Estimates from a network trained on simulations for real and hypothetical materials (not simulated directly):

ML-r²SCAN with HSE06 band edges gives a Te-on-Al substitution in AgGaAl<sub>4</sub>S<sub>8</sub> in No. 111 (growth conditions giving the lowest defect formation energy) (remark: further charges may be stable) an E<sub>form</sub> (E<sub>F</sub> at midgap) of 1.71 eV.
ML-r²SCAN+rVV10 with HSE06 band edges gives a P-on-As substitution in Ba<sub>3</sub>As<sub>14</sub> in No. 14 (growth conditions giving the lowest defect formation energy) (remark: further charges may be stable) an E<sub>form</sub> (E<sub>F</sub> at midgap) of 0.02 eV.
ML-r²SCAN with HSE06 band edges gives an O-on-As substitution in monoclinic zinc diarsenide (growth conditions giving the lowest defect formation energy) (remark: further charges may be stable) an E<sub>form</sub> (E<sub>F</sub> at midgap) of 2.00 eV.
ML-r²SCAN with HSE06 band edges predicts that a Zn-on-Be antisite in ZnBe<sub>3</sub>Se<sub>4</sub> in No. 160 (growth conditions giving the lowest defect formation energy) (remark: further charges may be stable) has an E<sub>form</sub> (E<sub>F</sub> at midgap) of -0.07 eV.
ML-r²SCAN with HSE06 band edges gives a Cl-on-O substitution in GaAl<sub>3</sub>O<sub>6</sub> in No. 2 (growth conditions giving the lowest defect formation energy) (remark: further charges may be stable) an E<sub>form</sub> (E<sub>F</sub> at midgap) of 1.83 eV.
ML-r²SCAN with HSE06 band edges predicts that a Te-on-Sb substitution in ScPtSb in No. 216 (growth conditions giving the lowest defect formation energy) (remark: further charges may be stable) has an E<sub>form</sub> (E<sub>F</sub> at midgap) of 0.77 eV.
ML-r²SCAN with HSE06 band edges gives a Ga-on-Zn substitution in Li<sub>2</sub>ZnSnS<sub>4</sub> in No. 31 (growth conditions giving the lowest defect formation energy) (remark: further charges may be stable) an E<sub>form</sub> (E<sub>F</sub> at midgap) of -0.08 eV.
ML-r²SCAN with HSE06 band edges predicts that a Sc-on-Si substitution in YSi<sub>3</sub>N<sub>5</sub> in No. 19 (growth conditions giving the lowest defect formation energy) (remark: further charges may be stable) has an E<sub>form</sub> (E<sub>F</sub> at midgap) of 2.07 eV.